- Y5RhAg9 (No. 8): ML-DFT-r2SCAN bulk modulus 82 GPa
- AgPtAuO4 (No. 74): ML-DFT-r2SCAN bulk modulus 124 GPa